Ti2V4Y3C9 (P-6m2, #187); ML-r2SCAN meta-GGA; bulk modulus B 209 GPa
PrIn2Ir2Pd (I4/mmm, #139); ML-r2SCAN+rVV10; bulk modulus B 145 GPa
Bi2Cu2ScO4La2 (I4/mmm, #139); ML-r2SCAN+rVV10; bulk modulus B 84 GPa
CoRu2As2 (I4/mmm, #139); ML-r2SCAN meta-GGA; bulk modulus B 176 GPa
Cs2Nb3Cl9 (C2/m, #12); ML-r2SCAN+rVV10; bulk modulus B 18.3 GPa
LiEr2AgSe4 (P212121); ML-r2SCAN meta-GGA; bulk modulus B 54 GPa
ZnMg2MoN4 (Pmn21); ML-r2SCAN meta-GGA; bulk modulus B 141 GPa
C5H4NO3PSn (P21/c, #14); ML-r2SCAN+rVV10; bulk modulus B 16.9 GPa